PdCu4Se4O12Br2 (space group C2/c, No. 15) by ML-DFT-r2SCAN => effective hole mass 8.1 m₀